Task: estimate the ML model of the study of a defect (r2SCAN, against HSE06's band edges) result for interstitial H in ZnGeO3 (space group R-3) (remark: further charges may be stable).
Answer: defect's formation energy in mid-gap, under the growth that favours it 0.24 eV